Learned estimates of DFT results for real and hypothetical materials (not first-principles results).

With ML-r2SCAN, we obtain for Tb7DyCr4C12 (terbium dysprosium chromium carbide) (Pbam) (remark: 4f moments left out) a maximum on-site magnetic moment of 1.2 Bohr magnetons.